Estimates for ideal, clean interfaces

| Crystal | Theory | Remark | W<sub>sep</sub> [J/m2] |
|---|---|---|---|
| hexagonal CuScO<sub>2</sub>(11-22) with a cubic Si(110) overlayer | estimated r²SCAN+rVV10 | - | 1.93 |
| rhombohedral PtCoO<sub>2</sub>(0001) with a cubic InTe(111) overlayer | estimated r²SCAN+rVV10 | - | 3.22 |
| Pm-3m PrHg(110) on I-42d CuGaS2(110) | estimated r²SCAN+rVV10 | this method failed a lab check: work of separation | 1.81 |
| Ni<sub>2</sub>B(101)–CoAl(110) interface | estimated r²SCAN+rVV10 | this method has passed no lab check, and failed one on pairs that react | 4.24 |
| cubic MgAl<sub>2</sub>O<sub>4</sub>(100) with a cubic LiCl(100) overlayer | estimated r²SCAN+rVV10 | - | 0.87 |
| cubic PdCu<sub>3</sub>(100) with an orthorhombic NiGe(001) overlayer | estimated r²SCAN+rVV10 | - | 3.02 |
| cubic LiAlSi(110) with a tetragonal CuInSe<sub>2</sub>(101) overlayer | estimated r²SCAN+rVV10 | - | 1.05 |
| tetragonal WSi<sub>2</sub>(101) with a cubic AuZn(110) overlayer | estimated r²SCAN+rVV10 | - | 2.31 |